Properties predicted by machine learning (not simulated directly):

ML-r²SCAN+rVV10 run on film of rhombohedral KLaO2(10-14) on tetragonal SrGa4(112), fit 2 (remark: this method failed a lab check) finished: interfacial work of separation = 0.74 J/m2
ML-r²SCAN+rVV10 run on film of cubic LiZn(111) on SiC(110) (F-43m) (remark: this method failed a lab check) finished: interfacial work of separation = 1.98 J/m2
ML-r²SCAN+rVV10 run on film of cubic Mg2Sn(111) on hexagonal Y5Ge3(10-10) (remark: this method failed a lab check) finished: interfacial work of separation = 1.61 J/m2
ML-r²SCAN+rVV10 run on Pca21 Bi2MoO6(110) on Fm-3m LaTe(100) (remark: this method failed a lab check) finished: interfacial work of separation = 1.61 J/m2
ML-r²SCAN+rVV10 run on film of fcc Rh(111) on 6H SiC(0001)B (remark: this method failed a lab check) finished: interfacial work of separation = 4.24 J/m2
ML-r²SCAN+rVV10 run on P6/mmm ZrB2(0001) on Pm-3m BaSnO3(100) (remark: this method failed a lab check) finished: interfacial work of separation = 4.01 J/m2
ML-r²SCAN+rVV10 run on film of trigonal CaMg2Bi2(0001) on antifluorite Na2Te(111) (remark: this method failed a lab check) finished: interfacial work of separation = 0.58 J/m2
ML-r²SCAN+rVV10 run on film of monoclinic MgWO4(010) on cubic TaN(100) (remark: this method failed a lab check) finished: interfacial work of separation = 1.47 J/m2
ML-r²SCAN+rVV10 run on film of delafossite PtCoO2(0001) on Mo3N5(001) (Cmcm) (remark: this method failed a lab check) finished: interfacial work of separation = 4.46 J/m2
ML-r²SCAN+rVV10 run on film of antifluorite K2Te(111) on cubic LuMg(110) (remark: this method failed a lab check) finished: interfacial work of separation = 0.48 J/m2
ML-r²SCAN+rVV10 run on film of trigonal SnS2(0001) on chalcopyrite-type CuPN2(101), fit 2 (remark: this method failed a lab check) finished: interfacial work of separation = 0.68 J/m2
ML-r²SCAN+rVV10 run on film of cubic CaSe(100) on tetragonal MgH2(110), fit 2 (remark: this method failed a lab check) finished: interfacial work of separation = 0.46 J/m2
ML-r²SCAN+rVV10 run on film of cubic RuS2(100) on cubic SrTiO3(100) (remark: this method failed a lab check) finished: interfacial work of separation = 0.92 J/m2
ML-r²SCAN+rVV10 run on film of tetragonal AgGaS2(110) on monoclinic Sr2B2O5(001) (remark: this method failed a lab check) finished: interfacial work of separation = 1.00 J/m2
ML-r²SCAN+rVV10 run on R-3m RbLuO2(0001) on F-43m SiC(110) (remark: this method failed a lab check) finished: interfacial work of separation = 0.49 J/m2
ML-r²SCAN+rVV10 run on I41/a CaZnF4(001) on I41/a CaMoO4(001) (remark: this method failed a lab check) finished: interfacial work of separation = 1.36 J/m2
ML-r²SCAN+rVV10 run on P-421m BaSe3(001) on Fm-3m LaN(100) (remark: this method failed a lab check) finished: interfacial work of separation = 0.78 J/m2
ML-r²SCAN+rVV10 run on I4/mcm Co2B(101) on Pnma CaSnO3(010) (remark: this method failed a lab check) finished: interfacial work of separation = 2.38 J/m2
ML-r²SCAN+rVV10 run on film of orthorhombic SrZrO3(001) on orthorhombic AlInN2(100) [wurtzite (11-20)] (remark: this method failed a lab check) finished: interfacial work of separation = 2.62 J/m2
ML-r²SCAN+rVV10 run on film of tetragonal TaMoN(001) on PbFCl-type BaHBr(101) (remark: this method failed a lab check) finished: interfacial work of separation = 0.67 J/m2
ML-r²SCAN+rVV10 run on P-3m1 Pr2O2S(01-11) on I-42d AgInTe2(110) (remark: this method failed a lab check) finished: interfacial work of separation = 0.42 J/m2
ML-r²SCAN+rVV10 run on film of antifluorite Na2O(110) on cubic PtAl(100) (remark: this method failed a lab check) finished: interfacial work of separation = 1.81 J/m2
ML-r²SCAN+rVV10 run on film of cubic GaP(110) on tetragonal CuGaSe2(101) (remark: this method failed a lab check) finished: interfacial work of separation = 0.76 J/m2
ML-r²SCAN+rVV10 run on film of cubic TiN(100) on tetragonal Bi2O2Te(112) (remark: this method failed a lab check) finished: interfacial work of separation = 0.99 J/m2